ML-r2SCAN gives SnIr2Ta2Ge in Pm an electron effective mass m* of 0.33 m_e.

ML-r2SCAN with HSE06 band edges predicts that a strontium monogermanide contact to AlGaN2(0001) (remark: this method failed a lab check) has an n-SBH of 0.75 eV.

ML-r2SCAN gives Pt4Ni8NbMn2Ta in P4/mmm a bulk modulus K of 219 GPa.

ML-r2SCAN+D3 gives Se0.6Ge0.25S0.15 glass (remark: a learned potential made the glass) an estimated band gap (tail states excluded) of 1.88 eV.

ML-r2SCAN with HSE06 band edges gives a Ti3Pd5 contact to gallium arsenide (100) (remark: this method failed a lab check) an n-SBH of 0.59 eV.

ML-HSE06 gives CdLuLaSe4 in P1 an estimated band gap of 2.06 eV.

ML-r2SCAN gives La4MgSi3O13 in P6_3 (for T = 300 K) a lattice thermal conductivity κ_pure of isotopically pure material of 1.75 W/m·K.

an ML model of the study of adsorption in HSE06+D4 (starting from r2SCAN's structures) predicts that the (0001) surface of Sn3Se4 in R-3m has an E_ads of CO (HSE06+D4) of -0.14 eV.

ML-PBEsol+U gives OsCuY2O6 in C2/m (remark: without LO-TO splitting) a highest phonon wavenumber at q = 0 (without LO–TO splitting) of 697 1/cm.

ML-r2SCAN predicts that Ga8Cu4U in I4/mmm has a shear elastic modulus of 46.0 GPa.

ML-r2SCAN+rVV10 gives PaY2K2Se6 in Cmm2 an electron effective mass m* of 3.6 m_e.

ML-r2SCAN predicts that Pu2CsF8 in C2/m has an estimated band gap of 0.00 eV.